Surrogate-model predictions

[ML-predicted r2SCAN+rVV10] R-3m KErS2(10-14) on R3m KBrO3(11-20): work of separation = 0.5 J/m²